Task: estimate the ML-r2SCAN+rVV10 result for VBrSe4 in bilayer form (remark: this method failed a lab check).
Answer: work of separation 0.283 J/m²

Task: estimate the ML-r2SCAN+rVV10 result for bilayer CuC2S2O6F6 (remark: this method failed a lab check).
Answer: work of separation 0.162 J/m²

Q: What does ML-r2SCAN+rVV10 give for V2NiS4 in bilayer form (remark: this method failed a lab check)?
A: The work of separation is 0.391 J/m².

Q: What does ML-r2SCAN+rVV10 give for bilayer NbTiTe4 (remark: this method failed a lab check)?
A: The work of separation is 0.372 J/m².

Q: What does ML-r2SCAN+rVV10 give for Ta2Te3 in bilayer form (remark: this method failed a lab check)?
A: The work of separation is 0.352 J/m².

Q: What does ML-r2SCAN+rVV10 give for bilayer YAgP2Se6 (remark: this method failed a lab check)?
A: The work of separation is 0.249 J/m².

Q: What does ML-r2SCAN+rVV10 give for MnCl3 in bilayer form (remark: this method failed a lab check)?
A: The work of separation is 0.203 J/m².

Task: estimate the ML-r2SCAN+rVV10 result for SbI3 in bilayer form (remark: this method failed a lab check).
Answer: work of separation 0.192 J/m²

Q: What does ML-r2SCAN+rVV10 give for Nb3SnTe6 in bilayer form (remark: this method failed a lab check)?
A: The work of separation is 0.376 J/m².

Task: estimate the ML-r2SCAN+rVV10 result for GePO3F in bilayer form (remark: this method failed a lab check).
Answer: work of separation 0.277 J/m²

Task: estimate the ML-r2SCAN+rVV10 result for bilayer HfTiTe4 (remark: this method failed a lab check).
Answer: work of separation 0.338 J/m²

Task: estimate the ML-r2SCAN+rVV10 result for bilayer FeGa2S4 (remark: this method failed a lab check).
Answer: work of separation 0.263 J/m²